CaIn2SnO6 in R3, O migration by the vacancy mechanism, charge: -2, path: the easiest by ML-HSE06 on a learned potential's paths => migration barrier 1.0 eV